Machine-learning estimates, not calculations

According to ML-predicted r²SCAN+rVV10, enargite Cu₃AsS₄ (110)/rhombohedral CuAlO₂ (011̄2) has an ideal work of separation of 0.42 J m⁻². At the ML-predicted r²SCAN+rVV10 level, pyrite-type CuS₂ (110)/tetragonal Ti₅Se₄ (100) shows an ideal work of separation of 1.57 J m⁻². At the ML-predicted r²SCAN+rVV10 level, cubic TmMg (110)/orthorhombic W₂C (010) shows an ideal work of separation of 3.93 J m⁻². At the ML-predicted r²SCAN+rVV10 level, Cmcm ScSi(001) on Pmc21 ScAlN2(100) [wurtzite (11-20)] (remark: this method failed a lab check: work of separation) shows an ideal work of separation of 1.68 J m⁻². At the ML-predicted r²SCAN+rVV10 level, cubic PtAl (100)/orthorhombic Ag₂BaSnS₄ (001) (remark: this method failed a lab check: work of separation) shows an ideal work of separation of 1.2 J m⁻². At the ML-predicted r²SCAN+rVV10 level, P-3m1 CaMg2As2(0001) on R-3m YOF(0001) shows an ideal work of separation of 0.47 J m⁻². At the ML-predicted r²SCAN+rVV10 level, Co (0001) on top of WB (110) (remark: this method has passed no lab check, and failed one on pairs that react) shows an ideal work of separation of 4.27 J m⁻². At the ML-predicted r²SCAN+rVV10 level, cubic MgAl₂O₄ (100)/tetragonal BaSrTi₂O₆ (110) [perovskite (100)] shows an ideal work of separation of 2.15 J m⁻². At the ML-predicted r²SCAN+rVV10 level, trigonal Ag₂F (011̄1)/rhombohedral GeTe (112̄0) (remark: this method failed a lab check: work of separation) shows an ideal work of separation of 1.03 J m⁻². According to ML-predicted r²SCAN+rVV10, antiperovskite Sr₃BiN (110)/cubic Y₂O₃ (110) has an ideal work of separation of 1.03 J m⁻². At the ML-predicted r²SCAN+rVV10 level, L21 Co₂FeAl (110)/rhombohedral AgScO₂ (0001) (remark: this method failed a lab check: work of separation) shows an ideal work of separation of 1.98 J m⁻². According to ML-predicted r²SCAN+rVV10, La (001) on top of TiN (110) (remark: this method has passed no lab check, and failed one on pairs that react) has an ideal work of separation of 2.78 J m⁻². According to ML-predicted r²SCAN+rVV10, cubic CoAl (100)/monoclinic CuAl (101̄) has an ideal work of separation of 5.11 J m⁻². According to ML-predicted r²SCAN+rVV10, cubic ZrC (100)/L12 CuAu₃ (110) has an ideal work of separation of 2.47 J m⁻². At the ML-predicted r²SCAN+rVV10 level, α-Ta (110)/antiperovskite Sr₃BiN (110) (remark: this method failed a lab check: work of separation) shows an ideal work of separation of 0.95 J m⁻². At the ML-predicted r²SCAN+rVV10 level, Fd-3m YRh2(110) on I41md TaAs(001) shows an ideal work of separation of 4.47 J m⁻². According to ML-predicted r²SCAN+rVV10, bcc Cs (110)/hexagonal Y₅Ge₃ (101̄0) has an ideal work of separation of 0.69 J m⁻². According to ML-predicted r²SCAN+rVV10, NaCl-type TbTe (100)/cubic Fe₃O₄ (100) has an ideal work of separation of 2.1 J m⁻². According to ML-predicted r²SCAN+rVV10, A15 Cr₃Si (110)/tetragonal CuAu (110) has an ideal work of separation of 3.76 J m⁻². At the ML-predicted r²SCAN+rVV10 level, orthorhombic TiSi (110)/tetragonal BiOI (001) (remark: this method failed a lab check: work of separation) shows an ideal work of separation of 0.52 J m⁻². According to ML-predicted r²SCAN+rVV10, rhombohedral Sr₂NI (0001)/tetragonal BaS₃ (101) has an ideal work of separation of 0.31 J m⁻². At the ML-predicted r²SCAN+rVV10 level, tetragonal Ta₂Si (112)/face-centered cubic Ag (111) shows an ideal work of separation of 2.65 J m⁻². According to ML-predicted r²SCAN+rVV10, monoclinic Pd₅B₂ (201)/orthorhombic TlAgTe (001) (remark: this method failed a lab check: work of separation) has an ideal work of separation of 1.83 J m⁻². According to ML-predicted r²SCAN+rVV10, I41/amd MoB(001) on P63/mmc Nb2AlC(0001) has an ideal work of separation of 5.68 J m⁻².